A machine-learned model estimated all of the following values to approximate the stated functional; they are not calculations or measurements. Some random noise has been added.

For an interface holding 2.3e14 atoms/cm² of C between Sn(100) and Fe2P-type Pd2Si(10-11) (remark: this method has passed no lab check, and failed one on pairs that react), the estimated r2SCAN+rVV10 relaxed separation work (lower of the values for leaving the impurity on the film or on the substrate) is 1.88 J/m².
The estimated r2SCAN+rVV10 prediction for the film-substrate work of separation (including relaxation, with the impurity remaining on the surface where it is more stable) of Ag(111) bonded to ZrN(001) (rock salt structure) with 1.9 atoms/nm² of C in between (remark: this method has passed no lab check, and failed one on pairs that react) is 1.7 J/m².
In estimated r2SCAN+rVV10, the interfacial work of separation (both surfaces relaxed, impurity retained by the one that binds it more strongly) associated with the Au(111)/B-ended W2B(001) (CuAl2 structure) boundary decorated with an amount of Al equivalent to 0.69 ML (remark: this method has passed no lab check, and failed one on pairs that react) is about 3.3 J/m².
At the estimated r2SCAN+rVV10 level, the separation energy per unit area (after relaxation, impurity kept on the side that minimizes the energy) for an interface holding Mn at 1/2 monolayer coverage between Os(0001) and C-ended WC(0001) (tungsten carbide structure) (remark: this method has passed no lab check, and failed one on pairs that react) is 3.3 J/m².
Checked the estimated r2SCAN interfacial work of separation (both surfaces relaxed, impurity retained by the one that binds it more strongly) for an interface holding N at 6.8 atoms per nm² between Pd(001) and MoC(10-10) (tungsten carbide structure) (remark: not checked against measurements) and got 2.1 J/m2.
What does estimated r2SCAN give for the interfacial work of separation of the K(110)/Si-ended La2SiO5(010) (X1 oxyorthosilicate structure) boundary decorated with an amount of Ti equivalent to 1/2 ML (remark: not checked against measurements)? 0.1 J/m².
If you need the relaxed film-substrate work of separation for an overlayer of Sb(0001) on PdCoO2(01-12) (delafossite structure) with C at a dose of 1.3e15 cm^-2 at the buried interface (remark: not checked against measurements), estimated r2SCAN gives about 0.03 J/m2.
Estimated r2SCAN work of separation for Sn(100) deposited over 1/2 ML of C on β-silicon nitride-type Si3N4(0001) (remark: not checked against measurements): 0.59 J/m².
For Rh(111) on TiO2(110) (rutile structure) with C at 13.1 atoms per nm² trapped beneath the film (remark: not checked against measurements), we find the estimated r2SCAN work of separation to be 0.8 J/m².
The short answer is that the estimated r2SCAN+rVV10 interfacial work of separation for TiN(001)/MgO(110) (rock salt structure) with 5.4 Cr atoms per square nanometre between film and substrate (remark: this method failed a lab check: a work of adhesion's change between two substrates) is 2.04 J/m².
Evaluating the impurity-modified work of separation for Pd(001) in contact with tugarinovite-type MoO2(100) across an interface containing Mg at an areal density of 9.1 nm^-2 (remark: not checked against measurements) with estimated r2SCAN gives 1.6 J/m2.
Within estimated r2SCAN+rVV10, the relaxed separation work for MgB-ended MgB2(10-14) (aluminium diboride structure) covered first with F at 1/2 monolayer coverage and then with Al(111) (remark: this method has passed no lab check, and failed one on pairs that react) comes to 0.9 J/m².
Going by estimated r2SCAN, the relaxed separation energy per unit area for Y(0001) deposited over 5.4 atoms/nm² of Cl on Mo-ended CuAl2-type Mo2B(001) (remark: not checked against measurements) should be 0.9 J/m².
The estimated r2SCAN data give the work of separation (relaxed, with the impurity staying on whichever surface gives the lower energy) for a layer of Cu(001) on a substrate of ZnO(10-10) (wurtzite structure) with 0.44 ML of S sandwiched between them (remark: not checked against measurements) as about 0.2 J/m².
